Compound; Symmetry; Theory; Result
SnHgSe; R3m; ML-r2SCAN+rVV10; ΔH_f -0.21 eV/atom
SnCa₄SrSO₆; P2₁; ML-r2SCAN+rVV10; effective mass of electrons 0.48 m0